ML estimates for known or invented materials (not first-principles results):

When GeSeS glass (atomic ratio Ge:Se:S = 35:57:8) is calculated with ML-r²SCAN (remark: a learned potential made the glass), the static dielectric constant is 8.8.
We ran ML-r²SCAN on Ca2Pd2As in Immm and found that its formation energy is -0.92 eV/atom.